amorphous AlSiON (27.4 at.% Al, 13.5 at.% Si, 40.7 at.% O and 18.3 at.% N) | ML-r2SCAN with HSE06's shift (remark: a learned potential made the glass; this method failed a lab check) | estimated E$_{Tauc}$ 5.12 eV
amorphous Zn57Al38Ni5 oxynitride with 45% N | ML-r2SCAN with HSE06's shift (remark: a learned potential made the glass; this method failed a lab check) | estimated E$_{Tauc}$ 2.64 eV
amorphous Ta-Sr-O (cation ratio Ta:Sr = 86:14) | ML-r2SCAN with HSE06's shift (remark: a learned potential made the glass; this method failed a lab check) | estimated E$_{Tauc}$ 4.70 eV
amorphous zirconium aluminum hafnium oxide (Zr$_{0.39}$Al$_{0.33}$Hf$_{0.28}$O$_{1.835}$) | ML-r2SCAN with HSE06's shift (remark: a learned potential made the glass; this method failed a lab check) | estimated E$_{Tauc}$ 5.35 eV
amorphous Zr92Al8 oxynitride with 35% N | ML-r2SCAN with HSE06's shift (remark: a learned potential made the glass; this method failed a lab check) | estimated E$_{Tauc}$ 3.30 eV
amorphous SrHfSiAlON (13.4 at.% Sr, 12.2 at.% Hf, 9.3 at.% Si, 5.7 at.% Al, 48.1 at.% O and 11.3 at.% N) | ML-r2SCAN with HSE06's shift (remark: a learned potential made the glass; this method failed a lab check) | estimated E$_{Tauc}$ 4.42 eV
amorphous Te-S-Ga (28 at.% S and 23 at.% Ga, balance Te) | ML-r2SCAN with HSE06's shift (remark: a learned potential made the glass; this method failed a lab check) | estimated E$_{Tauc}$ 0.71 eV
amorphous zirconium titanium tantalum oxide (Zr$_{0.82}$Ti$_{0.12}$Ta$_{0.06}$O$_{2.03}$) | ML-r2SCAN with HSE06's shift (remark: a learned potential made the glass; this method failed a lab check) | estimated E$_{Tauc}$ 4.53 eV
amorphous lanthanum tantalum magnesium yttrium oxide (La$_{0.45}$Ta$_{0.35}$Mg$_{0.14}$Y$_{0.06}$O$_{1.78}$) | ML-r2SCAN with HSE06's shift (remark: a learned potential made the glass; this method failed a lab check) | estimated E$_{Tauc}$ 5.15 eV
amorphous tin barium lutetium oxide (Sn$_{0.55}$Ba$_{0.29}$Lu$_{0.16}$O$_{1.63}$) | ML-r2SCAN with HSE06's shift (remark: a learned potential made the glass; this method failed a lab check) | estimated E$_{Tauc}$ 3.14 eV
amorphous gallium silicon oxide (Ga$_{0.62}$Si$_{0.38}$O$_{1.69}$) | ML-r2SCAN with HSE06's shift (remark: a learned potential made the glass; this method failed a lab check) | estimated E$_{Tauc}$ 4.20 eV
amorphous Y-La-Se (14 at.% La and 7 at.% Se, balance Y) | ML-r2SCAN with HSE06's shift (remark: a learned potential made the glass; this method failed a lab check) | estimated E$_{Tauc}$ 2.32 eV
amorphous Hf47Si43Al10 oxide | ML-r2SCAN with HSE06's shift (remark: a learned potential made the glass; this method failed a lab check) | estimated E$_{Tauc}$ 5.95 eV
amorphous Si59Ti41 oxide | ML-r2SCAN with HSE06's shift (remark: a learned potential made the glass; this method failed a lab check) | estimated E$_{Tauc}$ 4.65 eV
amorphous bismuth silicon oxide (Bi$_{0.93}$Si$_{0.07}$O$_{1.535}$) | ML-r2SCAN with HSE06's shift (remark: a learned potential made the glass; this method failed a lab check) | estimated E$_{Tauc}$ 3.10 eV
amorphous Se-Al (13 at.% Al, balance Se) | ML-r2SCAN with HSE06's shift (remark: a learned potential made the glass; this method failed a lab check) | estimated E$_{Tauc}$ 1.40 eV
amorphous lanthanum bismuth zirconium oxide (La$_{0.46}$Bi$_{0.44}$Zr$_{0.1}$O$_{1.55}$) | ML-r2SCAN with HSE06's shift (remark: a learned potential made the glass; this method failed a lab check) | estimated E$_{Tauc}$ 3.37 eV
amorphous Ge-Te-Ga (34 at.% Te and 22 at.% Ga, balance Ge) | ML-r2SCAN with HSE06's shift (remark: a learned potential made the glass; this method failed a lab check) | estimated E$_{Tauc}$ 0.61 eV
amorphous As40Ga7Sb53 | ML-r2SCAN with HSE06's shift (remark: a learned potential made the glass; this method failed a lab check) | estimated E$_{Tauc}$ 0.34 eV
amorphous Al58As26Ca16 oxynitride with 17% N | ML-r2SCAN with HSE06's shift (remark: a learned potential made the glass; this method failed a lab check) | estimated E$_{Tauc}$ 4.49 eV
amorphous B-Ga-O (cation ratio B:Ga = 59:41) | ML-r2SCAN with HSE06's shift (remark: a learned potential made the glass; this method failed a lab check) | estimated E$_{Tauc}$ 5.20 eV
amorphous Te-As-Si (30 at.% As and 25 at.% Si, balance Te) | ML-r2SCAN with HSE06's shift (remark: a learned potential made the glass; this method failed a lab check) | estimated E$_{Tauc}$ 0.99 eV
amorphous Al-Se-Sn-Te (32 at.% Se, 19 at.% Sn and 11 at.% Te, balance Al) | ML-r2SCAN with HSE06's shift (remark: a learned potential made the glass; this method failed a lab check) | estimated E$_{Tauc}$ 1.34 eV
amorphous Si66Al16Ba13Y5 oxide | ML-r2SCAN with HSE06's shift (remark: a learned potential made the glass; this method failed a lab check) | estimated E$_{Tauc}$ 6.58 eV
amorphous WSiLaON (17.4 at.% W, 7.6 at.% Si, 6.7 at.% La, 49.9 at.% O and 18.4 at.% N) | ML-r2SCAN with HSE06's shift (remark: a learned potential made the glass; this method failed a lab check) | estimated E$_{Tauc}$ 3.58 eV
amorphous SiCaON (35.9 at.% Si, 6.8 at.% Ca, 14.9 at.% O and 42.4 at.% N) | ML-r2SCAN with HSE06's shift (remark: a learned potential made the glass; this method failed a lab check) | estimated E$_{Tauc}$ 4.76 eV
amorphous aluminum zirconium yttrium germanium oxide (Al$_{0.41}$Zr$_{0.24}$Y$_{0.21}$Ge$_{0.14}$O$_{1.69}$) | ML-r2SCAN with HSE06's shift (remark: a learned potential made the glass; this method failed a lab check) | estimated E$_{Tauc}$ 5.46 eV
amorphous SiZrON (39.3 at.% Si, 2.1 at.% Zr, 10.6 at.% O and 48.1 at.% N) | ML-r2SCAN with HSE06's shift (remark: a learned potential made the glass; this method failed a lab check) | estimated E$_{Tauc}$ 3.77 eV
amorphous Ni76Nb24 oxide | ML-r2SCAN with HSE06's shift (remark: a learned potential made the glass; this method failed a lab check) | estimated E$_{Tauc}$ 4.01 eV
amorphous sodium niobium oxide (Na$_{0.74}$Nb$_{0.26}$O$_{1.02}$) | ML-r2SCAN with HSE06's shift (remark: a learned potential made the glass; this method failed a lab check) | estimated E$_{Tauc}$ 4.47 eV
amorphous silicon magnesium germanium oxide (Si$_{0.71}$Mg$_{0.16}$Ge$_{0.13}$O$_{1.84}$) | ML-r2SCAN with HSE06's shift (remark: a learned potential made the glass; this method failed a lab check) | estimated E$_{Tauc}$ 5.69 eV
amorphous tantalum lead oxide (Ta$_{0.87}$Pb$_{0.13}$O$_{2.305}$) | ML-r2SCAN with HSE06's shift (remark: a learned potential made the glass; this method failed a lab check) | estimated E$_{Tauc}$ 4.48 eV